Surrogate-model predictions

AlAs (110) on top of Sb$_{2}$S$_{3}$ (100) / ML-r²SCAN+rVV10 / work of separation 0.4 J/m²
Pm-3m TmIn3(111) on I4/mcm Ni2B(110) / ML-r²SCAN+rVV10 / work of separation 3.3 J/m²
Fm-3m HfC(100) on P4/nmm CaHBr(001) / ML-r²SCAN+rVV10 (remark: this method failed a lab check: work of separation) / work of separation 0.3 J/m²
Ag$_{2}$SeO$_{4}$ (001) on top of AuI (001) / ML-r²SCAN+rVV10 / work of separation 0.3 J/m²
Co$_{2}$MnSi (111) on top of HoTl (111) / ML-r²SCAN+rVV10 / work of separation 3.4 J/m²
NbIr (110) on top of SrNbO$_{3}$ (010) / ML-r²SCAN+rVV10 / work of separation 3.7 J/m²
Nb$_{3}$Si$_{2}$ (100) on top of NiSi (001) / ML-r²SCAN+rVV10 / work of separation 3.4 J/m²
FeNi (100) on top of TiS$_{3}$ (10$\bar{1}$) / ML-r²SCAN+rVV10 (remark: this method failed a lab check: work of separation) / work of separation 2.7 J/m²